According to ML-r2SCAN, Ti<sub>8</sub>FeNiAsP in P4/mbm has a predicted band gap of 0.0 eV. At the ML-r2SCAN level, the interchange of one C atom and one Zr atom in Sc<sub>2</sub>ZrFeC<sub>4</sub> in Immm (charge: 0) shows an energy to exchange two nearby atoms of 7.7 eV. According to ML-HSE06, Ca<sub>3</sub>Fe<sub>6</sub>Ni<sub>3</sub>Rh<sub>4</sub>Au<sub>2</sub> in I4/mmm has a predicted band gap of 0.0 eV. According to ML-r²SCAN+rVV10, the (010) surface of Ga2CaSe4 in C2/m (from the bulk band edges) has an ionization energy of 5.6 eV. According to ML-r²SCAN+rVV10, Be<sub>2</sub>WO<sub>4</sub> in R-3 has a shear modulus of 108 GPa. According to an ML model of a dielectric-dependent hybrid + SOC, SrHf0.5Ti0.5O3/BaTiO3 on BiScO3(001) (remark: this method failed a lab check) has an electron barrier from the first layer into the second of -1.0 eV. At the ML-r²SCAN with HSE06 band edges level, the Ta<sub>2</sub>Co/ZnSe(001) interface (remark: this method failed a lab check) shows an electron barrier of 1.4 eV. At the ML-HSE06 level, the (101) surface of PdSi3As4 in I-42m (from the bulk band edges) shows an ionization energy of 5.1 eV. According to ML-HSE06, Al<sub>28</sub>Sc<sub>7</sub>Mg<sub>6.2</sub>O<sub>58.8</sub> glass (remark: a learned potential made the glass) has a predicted gap with tail states of 5.2 eV. At the ML-r²SCAN+rVV10 level, Sr<sub>2</sub>PtCu in P-3m1 shows a shear modulus of 18 GPa. According to ML-r²SCAN+rVV10 with HSE06 band edges, the Pmc2<sub>1</sub> AlGaN<sub>2</sub>(100) [wurtzite (11-20)]/Fd-3m C(100) heterojunction, coincidence cell 4 has a valence offset (film less substrate) of -1.9 eV. According to ML-r2SCAN, CoRhZnAl in F-43m has a shear modulus of 92 GPa.